Q: What does ML-r²SCAN give for the NbV–amorphous Al$_{2}$O$_{3}$ interface (remark: a learned potential made the glass)?
A: The unrelaxed W$_{sep}$ is 3.0 J/m2.

Q: What does ML-r²SCAN give for the crystalline Ni$_{3}$Hf–amorphous ZrO$_{2}$ interface (remark: a learned potential made the glass)?
A: The unrelaxed W$_{sep}$ is 3.6 J/m2.